ML estimates

We ran ML-r2SCAN+rVV10 with HSE06 band edges on Co at the vanadium position in VO(TaO4) (P4/n) (remark: further charges may be stable) and found that its E_c − ε(−1/0) is 2.14 eV.

When Ag vacancy in Ag5AsS4 (Cmc21) is calculated with ML-r2SCAN with HSE06 band edges (remark: further charges may be stable), the E_c − ε(−1/0) is 1.62 eV.

When vanadium at the Hf position in Hf3GeO8 (I-42m) is calculated with ML-r2SCAN with HSE06 band edges (remark: further charges may be stable), the E_c − ε(−1/0) is 3.46 eV.

We ran ML-r2SCAN with HSE06 band edges on N at the S position in Ba2MgB2S6 (C2/m) (remark: further charges may be stable) and found that its E_c − ε(−1/0) is 1.70 eV.

When Br at the Se position in WSe2 (P6_3/mmc) is calculated with ML-hybrid DFT (HSE06) (remark: further charges may be stable), the E_c − ε(−1/0) is 0.01 eV.

When Au at the O position in Ag2ZnO4 (I4_1/a) is calculated with ML-r2SCAN with HSE06 band edges (remark: further charges may be stable), the E_c − ε(−1/0) is 0.27 eV.

We ran ML-r2SCAN+rVV10 with HSE06 band edges on Mg on In's site in AgInTeSe (Cc) (remark: further charges may be stable) and found that its E_c − ε(−1/0) is 0.90 eV.

When Mg on Al's site in Ag2Al2TeSe3 (C2) is calculated with ML-r2SCAN+rVV10 with HSE06 band edges (remark: further charges may be stable), the E_c − ε(−1/0) is 2.07 eV.

When Ge at the P position in CaIn2P2 (P6_3/mmc) is calculated with ML-hybrid DFT (HSE06) (remark: further charges may be stable), the E_c − ε(−1/0) is 1.10 eV.

When P on Si's site in Cu2MgSiSe4 (Pmn21) is calculated with ML-r2SCAN with HSE06 band edges (remark: further charges may be stable), the E_c − ε(−1/0) is 0.73 eV.

We ran ML-r2SCAN+rVV10 with HSE06 band edges on Co at the Mg position in Mg2Cd2Te3Se (C2) (remark: further charges may be stable) and found that its E_c − ε(−1/0) is 0.28 eV.

We ran ML-r2SCAN+rVV10 with HSE06 band edges on N at the Te position in BiSiTe3 (R-3) (remark: further charges may be stable) and found that its E_c − ε(−1/0) is 1.20 eV.

We ran ML-r2SCAN with HSE06 band edges on Ge at the As position in FeAs4 (C222_1) (remark: further charges may be stable) and found that its E_c − ε(−1/0) is 1.06 eV.

We ran ML-hybrid DFT (HSE06) on interstitial I in Na2(OH)I (Pnma) (remark: further charges may be stable) and found that its E_c − ε(−1/0) is 2.77 eV.

We ran ML-r2SCAN+rVV10 with HSE06 band edges on vanadium at the Mg position in MgZn4Te4S (Imm2) (remark: further charges may be stable) and found that its E_c − ε(−1/0) is 0.18 eV.

When Mg at the Y position in YOF (P2_1/c) is calculated with ML-hybrid DFT (HSE06) (remark: further charges may be stable), the E_c − ε(−1/0) is 5.53 eV.